| compound | symmetry | functional | F_vib(100 K) [meV per atom] |
|---|---|---|---|
| Ba9Bi8O9Sc4Se18 | R3, no. 146 | ML-r²SCAN | 22.4 |